Surrogate-model predictions for materials that may not exist (not simulated directly)

When Sr2YNi4In3 (space group P-4m2) is calculated with ML-r2SCAN meta-GGA, the bare plasma frequency ωpl is 3.38 eV.
When orthorhombic MgTiZnIn (space group Pmmm) is calculated with ML-r2SCAN meta-GGA, the bare plasma frequency ωpl is 3.33 eV.
We ran ML-r2SCAN meta-GGA on tetragonal CaTi4Si2PdPt3 (space group P4mm) and found that its bare plasma frequency ωpl is 2.84 eV.
We ran ML-r2SCAN meta-GGA on Ba7Pd4Zn (space group Cm) and found that its bare plasma frequency ωpl is 1.72 eV.